Estimates, from a fitted model

Columns: ML-estimated Vickers hardness [GPa]; ML-estimated volume per atom [Å³ per atom]; ML-estimated modulus of elasticity [GPa]
CoSbO₄ = 12 10.45 270
Nb₀.₉₇Cr₀.₀₃ = 1.4 17.94 88
K₀.₂Rb₀.₈F = 0.40 21.9 35.4
MgTaGe = 5.6 17.67 160
PtB₆ = 24 8.21 324
HoHf2Al4 = 5.4 19.12 170
PtSnP = 7.4 18.55 176
TiSi₁.₉Ge₀.₁ = 9 14.20 265
Hf₃TiWC₅ = 28 11.63 462
Mg₀.₇₇Ca₀.₂₃O (space group No. 225) = 8 10.43 255
Ge₃Ga₅ (space group No. 193) = 3.4 19.45 75
Co2Ga = 4.6 11.69 172
Ti₁.₀₂S₁.₉O₀.₁ = 1.9 18.91 70
Zr₀.₃Ti₀.₇C₀.₈₇ (space group No. 225) = 24 11.63 420
Zr₂PdPtP₂ (space group No. 122) = 7.2 15.93 180
Hf₂.₄₆Sn₀.₅₄Pt₂ = 6.6 18.75 155
Fe2Se3Ag6SiS4 = 1.6 21.0 41.1
LiMgSnNi = 2.7 15.49 111
Ta0.9Re0.1 = 4.2 17.74 226
Cu3C = 5.8 11.32 138
MnPO4 = 9 11.15 122
Mn₂.₀₆Co₀.₆Rh₅B₂ = 6.7 12.16 222
K₀.₂₈Li₀.₁₂WO₃ = 6.6 13.59 132
Pd₀.₄Co₀.₃₄Ir₀.₀₆Cr₀.₂ = 2.7 13.23 219
ScRh₃Se₀.₉₆Ir₀.₀₄ = 4.6 15.63 178
TbGa₃C₃ = 10 13.32 254
SnRhMnFeNi = 3.7 14.58 144
Ir₀.₉₂₁₂Pd₀.₀₅₈₈Sb₀.₉Zr₁.₁₂ = 7.9 20.3 176
AlSnGe = 2.3 21.9 72
Ag₇PO₆ = 2.0 14.46 43.7
Pd₀.₉₆Pt₀.₀₂Bi₁.₀₂Ag₀.₀₃Se₀.₉₁₁₈Te₀.₀₂₈₂S₀.₀₂ = 2.8 22.4 77
Dy₂Ni₁.₉₄Cd₀.₉B₀.₁ = 4.2 19.61 93